ML-r²SCAN+rVV10 with HSE06 band edges predicts that the orthorhombic KAs (001)/C-type Dy2O3 (110) interface (remark: 4f levels left out) has a valence band discontinuity ΔEv (positive if higher in the film) of 3.28 eV.

ML-r²SCAN predicts that the crystalline NbRu–a-Al2O3 interface, with 7 interfacial O atoms per nm² (remark: a learned potential made the glass) has a W_sep (unrelaxed) of 2.20 J/m^2.

ML-r²SCAN predicts that Mg4ZnO5 [R-3m, #166] has an ε_elec from r2SCAN of 3.32.

ML-HSEsol gives CoBaSiO4 [Pnma, #62] a predicted energy gap of 4.46 eV.

ML-r²SCAN+rVV10 predicts that Sr3Mg3Ge9Te6Se5S4 [P1, #1] has a compression modulus of 37.1 GPa.

ML-r²SCAN with HSE06 band edges gives the Br_O defect in Ba2MgWO6 (barium magnesium tungstate) [Fm-3m, #225] (remark: further charges may be stable) a (+/0) charge transition level above the VBM of 3.64 eV.

ML-r²SCAN gives Sc6Cu2Ga [Immm] a compression modulus of 75 GPa.

ML-r²SCAN gives FeAgSn [Pmn21, #31] a predicted energy gap of 0.00 eV.

ML-r²SCAN gives YPd2Sn [Fm-3m] a formation energy from the elements of -0.87 eV per atom.

ML-r²SCAN, quasi-harmonic to first order predicts that CaYInO4 [Pnma, #62] has a direction-averaged linear expansion coefficient αL(300 K) computed with the r2SCAN functional of 7.9 ppm/°C.

ML-r²SCAN+U predicts that BaMn4O8 [I4/m, #87] has a formation energy from the elements of -2.22 eV per atom.

ML-r²SCAN+rVV10 predicts that cubic LuPd (100)/cubic NaF (100) (remark: this method failed a lab check) has a work of separation of 0.55 J/m^2.